Values estimated by a neural network (not first-principles results).

ML-r²SCAN predicts that Ba2PtAg3In4 (P-4m2) has a shear modulus of 12.9 GPa.